- CsNa2BP2 (C2/c): ML-r2SCAN+rVV10 hole effective mass mh* 1.41 m0
- orthorhombic Tm₂InSe (No. 63), neutral Se vacancy defect, Se-rich growth conditions: ML-r2SCAN+rVV10 formation energy E_f 4.78 eV
- tetragonal EuMnO₂ (No. 123): ML-DFT (PBEsol) bulk modulus B0 144 GPa
- (1 1 0)-oriented cubic Li₃OF surface (No. 221): ML-r2SCAN meta-GGA specific surface energy 0.73 J/m^2